Machine-learning estimates, not calculations

θ-Al2O3, W(i) migration, triply positive by ML-predicted r2SCAN meta-GGA => migration barrier 1.62 eV